Estimated by a model fitted to DFT

When tetragonal Ba$_2$Nb$_5$O$_9$(001) on a tetragonal AuI(001) substrate is calculated with ML-predicted r2SCAN+rVV10 (remark: this method failed a lab check: work of separation), the W$_{sep}$ is 0.83 J/m2.
When P63mc ZnO(10-10) on Pnma Ca2SiO4(100) is calculated with ML-predicted r2SCAN+rVV10, the W$_{sep}$ is 1.68 J/m2.
When Ta(110) on C-ended W2C(110) (ζ-Fe2N structure) is calculated with ML-predicted r2SCAN+rVV10 (remark: this method has passed no lab check, and failed one on pairs that react), the W$_{sep}$ is 4.69 J/m2.
When cubic V$_3$Sn(100) on a trigonal Co$_2$AlSi$_2$(0001) substrate is calculated with ML-predicted r2SCAN+rVV10, the W$_{sep}$ is 3.6 J/m2.